Estimates, from a fitted model

For each compound: ML-estimated characteristic Debye temperature [K]; ML-estimated volume per atom [Å³]; ML-estimated bulk modulus K [GPa]; ML-estimated linear thermal expansion coefficient [ppm/°C]; ML-estimated highest phonon frequency [cm⁻¹]
Nd$_{0.3}$Y$_{0.7}$ | 199 33.2 37.8 11.1 142
orthorhombic PbNi$_2$Pr$_2$ (Cmmm, #65) | 202 22.5 67 14.3 191
In2CoSn8 | 190 25.1 58 17.0 184
CeGe4Mo | 300 18.86 103 12.1 278
F$_2$ | 157 15.15 4.01 44.1 1108
NbAsSe | 344 18.46 128 9.7 296
Co$_{1.2375}$Mg$_{0.0125}$Ge | 405 12.89 164 12.6 345
Ta$_4$Tm$_5$As$_4$ | 255 20.5 117 9.7 238
BiReTa | 195 20.5 122 7.2 220
Cu$_{0.6}$Rh$_{0.4}$ | 370 12.63 180 12.3 249
monoclinic Ir$_2$TaSi$_2$ (Cc, #9) | 265 14.40 242 8.2 519
Bi3Pd | 129 26.9 54 17.1 138
VFeSn | 362 16.58 114 11.7 277
Cu$_3$Al | 334 12.40 131 16.2 301
BiCu$_2$O$_6$As | 313 12.90 60 8.8 883
Pd$_7$Sn$_4$Ge$_6$ | 250 18.01 110 15.0 224
Rh$_2$Pt$_4$O | 265 13.94 263 7.9 348
Rh$_2$TaYSb$_2$ | 294 20.5 137 8.3 230
VSm$_3$Sb$_5$ | 220 25.4 74 13.8 217
Sn$_7$Ga$_3$Li$_3$Sr$_8$ | 237 29.5 37.5 18.8 312
Ga$_8$TiY$_2$ | 326 18.42 83 15.8 256
Re$_{0.07}$Mo$_{0.93}$ | 447 15.45 276 5.4 277
In$_3$S$_5$ | 246 23.1 59 11.7 370
Ca$_{3.6}$La$_{0.4}$Bi$_3$ | 191 32.3 40.4 17.1 195